Surrogate-model predictions

ML-r2SCAN predicts that the -1 state of P_In–V_In pair in In2O3 (bixbyite) has an activation energy for migration of 2.75 eV.
ML-predicted r2SCAN gives vacancy-mediated Sb_Ta (V_Ta partner) in TaC (rock-salt) a kinetic barrier to long-range diffusion of 4.68 eV.